Estimated by a model fitted to DFT

{"compound": "P21/c MoO2(10-1) on Fm-3m Ir(111)", "method": "ML-r2SCAN+rVV10", "work of interfacial separation [J/m²]": 2.4}
{"compound": "Ti2GaN(0001) (P6_3/mmc) on top of Li2Te(111) (Fm-3m)", "method": "ML-r2SCAN+rVV10", "remark": "this method failed a lab check: work of separation", "work of interfacial separation [J/m²]": 1.2}
{"compound": "P63/mmc Ti3Al(10-10) on R-3m B13C2(01-15)", "method": "ML-r2SCAN+rVV10", "work of interfacial separation [J/m²]": 5.5}
{"compound": "Pm-3m RuAl(111) on Pnma ThS2(001)", "method": "ML-r2SCAN+rVV10", "remark": "this method failed a lab check: work of separation", "work of interfacial separation [J/m²]": 2.8}
{"compound": "MgB2(0001) (P6/mmm) on top of SrPd5(0001) (P6/mmm)", "method": "ML-r2SCAN+rVV10", "work of interfacial separation [J/m²]": 4.1}
{"compound": "Ti3AlC2(0001) (P6_3/mmc) on top of LaPd3(111) (Pm-3m)", "method": "ML-r2SCAN+rVV10", "work of interfacial separation [J/m²]": 3.8}
{"compound": "Ba2HfS4(001) (I4/mmm) on top of RbF(100) (Fm-3m)", "method": "ML-r2SCAN+rVV10", "work of interfacial separation [J/m²]": 0.4}
{"compound": "I4/mmm NbGa3(112) on P42/mnm MoO2(101)", "method": "ML-r2SCAN+rVV10", "work of interfacial separation [J/m²]": 2.2}
{"compound": "Pd(110) (Fm-3m) on top of PrPt2(111) (Fd-3m)", "method": "ML-r2SCAN+rVV10", "work of interfacial separation [J/m²]": 4.1}
{"compound": "LaSb(100) (Fm-3m) on top of MgTe(10-10) (P6_3mc)", "method": "ML-r2SCAN+rVV10", "remark": "this method failed a lab check: work of separation", "work of interfacial separation [J/m²]": 0.5}
{"compound": "I4/mmm VNi3(101) on P63mc ZnO(10-10)", "method": "ML-r2SCAN+rVV10", "remark": "this method failed a lab check: work of separation", "work of interfacial separation [J/m²]": 3.1}
{"compound": "Mo3Ge(110) (Pm-3n) on top of NbIr(101) (P4/mmm)", "method": "ML-r2SCAN+rVV10", "work of interfacial separation [J/m²]": 4.5}
{"compound": "CsCl(110) (Pm-3m) on top of CsCuO(110) (Cmcm)", "method": "ML-r2SCAN+rVV10", "work of interfacial separation [J/m²]": 0.3}
{"compound": "interface between Ce(001) and ruthenium diboride-type RuB2(110)", "method": "ML-r2SCAN+rVV10", "remark": "this method has passed no lab check, and failed one on pairs that react", "work of separation (WoS) [J/m²]": 4}
{"compound": "NaHoS2(10-14) (R-3m) on top of ZnSnAs2(110) (I-42d)", "method": "ML-r2SCAN+rVV10", "work of interfacial separation [J/m²]": 0.6}
{"compound": "La(0001) (P6_3/mmc) on top of VNi3(112) (I4/mmm)", "method": "ML-r2SCAN+rVV10", "work of interfacial separation [J/m²]": 3.4}
{"compound": "P4/mmm FeNi(100) on I-42m Cu2CdSiTe4(110)", "method": "ML-r2SCAN+rVV10", "remark": "this method failed a lab check: work of separation", "work of interfacial separation [J/m²]": 1.8}
{"compound": "BaSiO3(001) (P2_12_12_1) on top of SrMoO4(101) (I4_1/a)", "method": "ML-r2SCAN+rVV10", "work of interfacial separation [J/m²]": 0.7}
{"compound": "WN(10-10) (P-6m2) on top of Pd(111) (Fm-3m)", "method": "ML-r2SCAN+rVV10", "work of interfacial separation [J/m²]": 2}
{"compound": "Y4C5(010) (Pbam) on top of MgB4(100) (Pnma)", "method": "ML-r2SCAN+rVV10", "remark": "this method failed a lab check: work of separation", "work of interfacial separation [J/m²]": 2.4}
{"compound": "Sb2Te(0001) (P-3m1) on top of PtSi(011) (Pnma)", "method": "ML-r2SCAN+rVV10", "work of interfacial separation [J/m²]": 0.8}
{"compound": "V3Si(100) (Pm-3n) on top of BiVO4(110) (C2/c)", "method": "ML-r2SCAN+rVV10", "remark": "this method failed a lab check: work of separation", "work of interfacial separation [J/m²]": 2.7}
{"compound": "HfB2(0001) (P6/mmm) on top of CrBr3(0001) (R-3)", "method": "ML-r2SCAN+rVV10", "remark": "this method failed a lab check: work of separation", "work of interfacial separation [J/m²]": 1.6}
{"compound": "HoMg(100) (Pm-3m) on top of PdHg(111) (P4/mmm)", "method": "ML-r2SCAN+rVV10", "work of interfacial separation [J/m²]": 3.4}
{"compound": "TiSb2(101) (I4/mcm) on top of OsAl2(001) (I4/mmm)", "method": "ML-r2SCAN+rVV10", "remark": "this method failed a lab check: work of separation", "work of interfacial separation [J/m²]": 1.9}
{"compound": "Cu3Sn(100) (Pmmn) on top of LuPO4(100) (I4_1/amd)", "method": "ML-r2SCAN+rVV10", "remark": "this method failed a lab check: work of separation", "work of interfacial separation [J/m²]": 0.4}
{"compound": "HfIr3(110) (Pm-3m) on top of Au(100) (Fm-3m)", "method": "ML-r2SCAN+rVV10", "work of interfacial separation [J/m²]": 3.7}
{"compound": "Sr4P2O(101) (I4/mmm) on top of PbO(100) (Pbcm)", "method": "ML-r2SCAN+rVV10", "work of interfacial separation [J/m²]": 0.6}
{"compound": "interface between Fe(110) and Ta-terminated ε-Fe2N-type Ta2N(10−11)", "method": "ML-r2SCAN+rVV10", "remark": "this method has passed no lab check, and failed one on pairs that react", "work of separation (WoS) [J/m²]": 4.9}
{"compound": "TiO2(112) (I4_1/amd) on top of RbTbS2(10-14) (R-3m)", "method": "ML-r2SCAN+rVV10", "work of interfacial separation [J/m²]": 0.5}
{"compound": "Pt2Si(112) (I4/mmm) on top of WC(10-10) (P-6m2)", "method": "ML-r2SCAN+rVV10", "work of interfacial separation [J/m²]": 3.2}
{"compound": "Ba2Nb5O9(001) (P4/mmm) on top of Ni(111) (Fm-3m)", "method": "ML-r2SCAN+rVV10", "work of interfacial separation [J/m²]": 2}